{"compound": "Al₃CrO₆", "space_group": "Cmc2₁, no. 36", "method": "ML-r2SCAN shifted to the HSE06 gap", "direct absorption at 589 nm [per μm]": 0.0}
{"compound": "MnIn3Ti8O24", "space_group": "P1", "method": "ML-r2SCAN+U shifted to the HSE06 gap", "direct absorption at 589 nm [per μm]": 0.1}
{"compound": "C11H10BrCl3O", "space_group": "P-1", "method": "ML-r2SCAN+rVV10 shifted to the HSE06 gap", "direct absorption at 589 nm [per μm]": 0.0}
{"compound": "SrPbCl₄", "space_group": "C2/m, no. 12", "method": "ML-r2SCAN+rVV10 shifted to the HSE06 gap", "direct absorption at 589 nm [per μm]": 0.0}
{"compound": "NaLi2InF6", "space_group": "R3", "method": "ML-r2SCAN shifted to the HSE06 gap", "direct absorption at 589 nm [per μm]": 0.0}
{"compound": "K₃Sc(S₂)₄", "space_group": "I-42m, no. 121", "method": "ML-r2SCAN shifted to the HSE06 gap", "direct absorption at 589 nm [per μm]": 0.0}
{"compound": "Ba₃PoO₆", "space_group": "P2₁/c, no. 14", "method": "ML-r2SCAN shifted to the HSE06 gap", "direct absorption at 589 nm [per μm]": 0.0}
{"compound": "Mn₁₂H₁₂N₂O₃Se", "space_group": "I4/mmm, no. 139", "method": "ML-r2SCAN+rVV10 shifted to the HSE06 gap", "direct absorption at 589 nm [per μm]": 0.1}